Rough figures, taken from calculations and perturbed at random

| Compound | System | Functional | ΔEm for 3D migration [eV] |
|---|---|---|---|
| zincblende ZnS | silver interstitial migration, q = +1 | approximate HSE06 hybrid DFT | 0.22 |
| tetragonal SrTiO3 | hafnium interstitial migration, q = +4 | approximate r2SCAN meta-GGA | 2.77 |